Estimates for ideal, clean interfaces

| Crystal | Functional | Remark | Work of separation [J m-2] |
|---|---|---|---|
| Fm-3m Cu(100) on P4/mmm FePd(001) | estimated r²SCAN+rVV10 | - | 3.2 |
| TiN(100) [Fm-3m]/RuSi(100) [P213] interface | estimated r²SCAN+rVV10 | this method failed a lab check: work of separation | 2.33 |
| NbP(001) [I41md]/CaZnF4(001) [I41/a] interface | estimated r²SCAN+rVV10 | this method failed a lab check: work of separation | 1.75 |
| TiB2(10-12) [P6/mmm]/Ni3Sn4(001) [C2/m] interface | estimated r²SCAN+rVV10 | - | 3.15 |